Estimates, from a fitted model

Columns: ML-estimated band gap [electron volts]; ML-estimated formation enthalpy [eV atom⁻¹]; ML-estimated total thermal conductivity [W/(m K)]
MgGa2SnSe6: 2.19 -0.81 1.2
Ba2Dy0.1Gd0.9InSe5: 2.24 -1.83 0.72
La9.6Sc2.4SnO20: 5.09 -3.65 2.0
RbP: 1.31 -0.50 1.2
Sc0.6Tb0.4I3O9: 4.29 -1.06 1.2
Rb4MgSb2Cl12 (C2/m): 3.05 -1.70 0.46
Pr9HgP3S15Br8: 2.76 -1.80 0.80
TaAg3S4: 2.61 -0.54 1.0
Sr2CaCrO6: 1.67 -2.76 2.8
K3Ta2PS11: 2.27 -1.01 1.0
K10MnSn2Te4Se6: 1.80 -1.11 0.69
InP0.97Sb0.03: 1.28 -0.34 25
Cd3AsSe4Cl: 2.20 -0.59 0.64
ordered Rb0.5Na1.5SO4: 7.30 -2.08 1.5
AgBi2I5.6Br1.4 (Fd-3m): 1.74 -0.47 0.23
LiV2.8As0.2Te2O12 (P-1): 2.52 -1.93 1.6
Eu3In4Ga6Se12S6: 2.22 -1.12 1.0
BaNd2CdS5: 2.39 -2.03 1.0
CS11.2Te2.8: 2.16 0.09 1.0
YH6I3N2: 3.09 -0.78 1.2
Zn2FeSbO6: 2.37 -1.72 5.3
Rb2La4Cu4O9: 2.74 -2.42 1.7
Ca3Zr2Se7: 1.33 -1.86 1.2
Bi2Te2.12S0.88: 0.25 -0.21 0.9
CdH4Zr2I0.4Br0.6N5: 2.84 -0.72 1.9
Ho4Hf2.88Sn0.12O12: 5.42 -3.87 2.4
Ba3PN: 1.10 -0.96 1.1
Na2SiTeO6 (Pnn2): 4.44 -2.13 2.9
K10Cd4Si4S17: 3.35 -1.23 0.9
Mo1.95Ru0.05OS3 (P6_3/mmc): 1.79 -1.14 28
Cs2Mg2Cd4Te4Se3: 2.16 -0.94 0.60
BaAgPSe3: 2.33 -0.93 0.64